# Properties predicted by machine learning (not calculations)

TiNb3CoNi [Pm-3n] was studied in ML-DFT (r2SCAN), where its interconnect figure of merit ρλ equals 14.9 ×10⁻¹⁶ Ω m². Within ML-DFT (r2SCAN), FeSi24Mo7 [P-3m1] is found to have an interconnect figure of merit ρλ of 50.8 ×10⁻¹⁶ Ω m². Within ML-r2SCAN+rVV10, Ca9AgTe5P2 [Immm] is found to have an interconnect figure of merit ρλ of 94 ×10⁻¹⁶ Ω m². NbW2C2 [R-3m] was studied in ML-DFT (r2SCAN), where its interconnect figure of merit ρλ equals 9.4 ×10⁻¹⁶ Ω m². Within ML-DFT (r2SCAN), Mg2Ga3Sb [R-3m] is found to have an interconnect figure of merit ρλ of 12.0 ×10⁻¹⁶ Ω m². Sc3NiRu2Ga3 [P-62m] was studied in ML-DFT (r2SCAN), where its interconnect figure of merit ρλ equals 13.7 ×10⁻¹⁶ Ω m². CuPdTe4 [P2/m] was studied in ML-r2SCAN+rVV10, where its interconnect figure of merit ρλ equals 13.9 ×10⁻¹⁶ Ω m². Within ML-DFT (r2SCAN), YPdS [P4/nmm] is found to have an interconnect figure of merit ρλ of 20.6 ×10⁻¹⁶ Ω m².